Crystal, Space group, System, Theory, Remark, Result
HoAsO4, I41/amd, "N on O's site, in the growth that favours it most", ML-r2SCAN with HSE06 band edges, further charges may be stable, formation energy with Fermi level in mid gap 3.4 eV
hexagonal Al5C3N, No. 194, "Sn_{N}, in the growth environment that most promotes this defect", ML-r2SCAN with HSE06 band edges, further charges may be stable, formation energy with Fermi level in mid gap 5.3 eV
cubic BAs (boron arsenide), No. 216, "Be_{B}, in the growth environment that most promotes this defect", ML-r2SCAN with HSE06 band edges, further charges may be stable, formation energy with Fermi level in mid gap 0.3 eV
hexagonal Sn3Mg2O8, No. 186, H_{i}, "an ML model of the study of a defect (r2SCAN, against HSE06's band edges)", further charges may be stable, "defect's formation energy in mid-gap, under the growth that favours it -0.5 eV"
tetragonal ZnLaAsO, No. 129, "Ag_{i}, in the growth environment that most promotes this defect", ML-r2SCAN with HSE06 band edges, further charges may be stable, formation energy with Fermi level in mid gap 2.0 eV
rhombohedral Al4C3 (aluminum carbide), No. 166, "W_{C}, in the growth environment that most promotes this defect", ML-r2SCAN with HSE06 band edges, further charges may be stable, formation energy with Fermi level in mid gap 4.0 eV
tetragonal Sn2GeSi, No. 122, H_{i}, "an ML model of the study of a defect (r2SCAN, against HSE06's band edges)", further charges may be stable, "defect's formation energy in mid-gap, under the growth that favours it 1.7 eV"
SiB3, Imma, interstitial Co, "an ML model of the study of a defect (r2SCAN, against HSE06's band edges)", further charges may be stable, "defect's formation energy in mid-gap, under the growth that favours it 1.8 eV"